{"formula": "TaPt27Si26", "sg": "Pm-3m", "xc": "ML-DFT (r2SCAN)", "bulk modulus [GPa]": 191}
{"formula": "Pnma Sb2S3(100) on C2/m TiO(20-1)", "xc": "ML-r²SCAN+rVV10", "remark": "this method failed a lab check", "work of separation [J/m²]": 2.0}